crystal & symmetry & case & functional & remark & result \\
\hline
Mo32SeS63 & P3m1 & - & ML-r²SCAN+rVV10 & - & hole effective mass 1.50 m0 \\
BeZn2Te3 & Cc, No. 9 & - & ML-HSE06 hybrid DFT & - & ε∞ 7.22 \\
Mg5O4S & Immm, No. 71 & N dopant on a S site & ML-r²SCAN with HSE06 band edges & further charges may be stable & (0/−) level relative to the valence band maximum 1.53 eV \\
Be2Fe on SiGe(001) & - & - & ML-r²SCAN with HSE06 band edges & this method failed a lab check & electron Schottky barrier 0.64 eV \\
antiperovskite Sr3BiN & - & N_i diffusion, path: the easiest & ML-r²SCAN on a learned potential's paths & - & migration energy barrier 0.89 eV \\
amorphous Nb-Li-In-O (cation ratio Nb:Li:In = 71:19:10) & - & - & ML-r²SCAN with HSE06's shift & a learned potential made the glass; this method failed a lab check & estimated Eg (Tauc) 4.22 eV \\
Ba3SbP & P63/mmc & Er on Ba's site & ML-HSE06 hybrid DFT & further charges may be stable; 4f levels left out & (+/0) level relative to the valence band maximum 1.22 eV \\
Pb2ZnSi2O7 & Fddd, No. 70 & - & ML-r²SCAN, without spin-orbit coupling, over all directions & - & conduction-band effective mass 0.73 m0 \\